Surrogate-model predictions

- α-quartz GeO2 (P3121), single W atom replacing Ge as a nearest neighbour of a vacancy on the Ge sublattice: surrogate HSE06 reaction energy gain for W_Ge(0) + v_Ge(-3) → W_Ge–v_Ge(-3) 2.89 eV
- zircon-type ZrSiO4, one Nb atom in place of a host Si atom and one K atom in place of a host Si atom side by side: surrogate HSE06 binding energy of the +2 complex 0.24 eV
- α-GaN, C atom at an interstitial site beside a B_Ga substitution: ML-predicted HSE06 neutral binding energy 1.73 eV
- HfO2 (Pca21), As on Hf's site next to interstitial K: ML-estimated HSE06 binding energy of the 0 complex 0.72 eV
- β-Si3N4, As-on-N substitution with P on the Si sublattice as its nearest neighbour: estimated HSE06 complex binding energy with E_F at the valence band's top -0.56 eV
- cubic Y2O3 (Ia-3), nearest-neighbor pair of nitrogen in place of one oxygen atom and substitutional carbon on the yttrium sublattice: ML-predicted HSE06 binding energy (positive if they attract) (C_Y(-3) + N_O(-1) → C_Y–N_O(-4)) 0.31 eV
- zinc-blende ZnSe, interstitial Cl and Ga substituting for Se side by side: estimated HSE06 binding energy for E_F pinned at the conduction band's bottom -0.76 eV
- diamond-cubic Ge, nearest-neighbor pair of substitutional zinc on the germanium sublattice and a titanium atom occupying a germanium site: surrogate HSE06 neutral complex dissociation energy 0.24 eV
- wurtzite BeO (P63mc), Y atom occupying a Be site beside Sb at a Be site: ML-estimated HSE06 reaction energy gain for Sb_Be(-3) + Y_Be(-1) → Sb_Be–Y_Be(-4) 0.9 eV
- zinc-blende GaP (F-43m), complex of an In atom occupying a Ga site and N at a P site: surrogate HSE06 energy lowering upon pairing, In_Ga(0) + N_P(0) → In_Ga–N_P(0) 0.25 eV
- InGaZnO4 (P2/m), Mg atom occupying a Ga site next to Na replacing a Zn atom, an ordered alloy: surrogate HSE06 binding energy of the -2 complex -0.43 eV
- tetragonal SrTiO3, B at a site normally held by Ti adjacent to the H_i defect: surrogate HSE06 binding energy associated with B_Ti(0) + H_i(+1) → B_Ti–H_i(+1) 0.53 eV
- hafnon (HfSiO4), Y_Hf-Mn_i complex: ML-estimated HSE06 pair binding energy (Y_Hf(-1) + Mn_i(+3) → Y_Hf–Mn_i(+2)) 1.49 eV
- HfZrO4 (Pc), Zn_Zr substitutional defect and P on the Hf sublattice side by side, an ordered alloy: ML-HSE06 binding energy (positive if they attract) (P_Hf(+1) + Zn_Zr(+2) → P_Hf–Zn_Zr(+3)) 0.68 eV
- 3C-SiC, Bi on C's site next to N on C's site: surrogate HSE06 charge-neutral pair binding energy 0.44 eV
- molybdenite (MoS2) (P63/mmc), complex of substitutional iodine on the sulfur sublattice and titanium substituting for molybdenum: ML-predicted HSE06 association energy for I_S(+1) + Ti_Mo(-2) → I_S–Ti_Mo(-1) 1.18 eV